Estimates only: a machine-learned model predicted what each named method would give, and no value below is a calculation or measurement. Some random noise has been added.

Estimated HSE06 puts the E_b (energy cost of separating the pair) for neutral defects for a H interstitial complexed with a Ru-for-Ga substitution in CuAu-I ordered In₀.₅Ga₀.₅As (an ordered alloy) at about 1.1 eV.
In the case of a defect pair of O-site As and Sc in an interstitial position in magnesium oxide (MgO), the pairing energy (neutral pair from neutral constituents, positive means attraction) from estimated HSE06 is 6.4 eV.
In the estimated HSE06 description of an O vacancy defect paired with a Pt atom occupying a Zn lattice site in monoclinic IGZO (P2/m, modeled as an ordered alloy), the Eb (neutral defects, > 0 is attractive) is 1.7 eV.
Our estimated HSE06 estimate of the pairing energy for neutral defects (isolated defects minus complex) for the Sc_i–W_i pair in cubic BAs is 1.2 eV.
We consider a vacancy of Se next to C on W's site in 2H-WSe2 (P63/mmc), for which the estimated HSE06 complex binding energy (neutral pair from neutral constituents, positive = bound) is 2.3 eV.
The estimated HSE06 data give the binding energy E_b for neutral pair from neutral constituents (energy cost of separating the pair) for the Mo(Zn)-Coᵢ associate in cubic zinc sulfide as about 1.9 eV.
Question: For the ($\mathrm{Mo_{Zn}}$ + $\mathrm{As_{S}}$) complex in cubic ZnS, what is the complex binding energy (> 0 is attractive) for neutral defects in estimated HSE06? Answer: 3.8 eV.
System: a nearest-neighbor Oᵢ–Te_S pair in tungstenite (WS₂) (P6₃/mmc); functional: estimated HSE06; binding energy E_b (neutral pair from neutral constituents, > 0 is attractive): -0.1 eV.
In the case of substitutional Sb on the Ti site paired with the Mn interstitial in anatase (titania), the binding energy of the complex for neutral pair from neutral constituents (positive means attraction) from estimated HSE06 is 0.4 eV.
Entry for the Sb–Mg complex (Sb_Zn–Mg_Zn) in zinc blende ZnSe: estimated HSE06 binding energy (positive if they attract) (between neutral defects) = 0.96 eV.
Modelling C incorporated on the F sublattice adjacent to Mn in an interstitial position (C_F–Mn_i) in cubic CaF2 with estimated HSE06, one finds that the binding energy (> 0 is attractive) for neutral defects is 6.8 eV.
